compound & space group & theory & result \\
\hline
Bi2O2Se & P63/mmc & ML-HSE06 & electronic permittivity 9.8 \\
Sr$_{4}$La$_{2}$Cr$_{2}$Fe$_{6}$O$_{19}$ & I4/mmm & ML-HSE06 & electronic permittivity 5.04 \\
Ag$_{2}$Mn$_{2}$S$_{3}$ & C2/c & ML-HSE06 & electronic permittivity 6.48 \\
Sr2GeO3 & Pbca & ML-HSE06, on the structure from r2SCAN+rVV10 & electronic permittivity in HSE06 3.73 \\
MgFe$_{2}$SnO$_{6}$ & R3 & ML-r2SCAN+U and HSE06 & electronic permittivity 4.61 \\
Sr$_{7}$SnGe$_{8}$S$_{16}$ & C2 & ML-r²SCAN & electronic permittivity 7.11 \\
Al$_{2}$O$_{5}$ & P2$_{1}$/c & ML-r2SCANh & electronic permittivity 2.83 \\
ZnSb$_{3}$O$_{5}$F & Cc & ML-r2SCAN+U and HSE06 & electronic permittivity 4.00 \\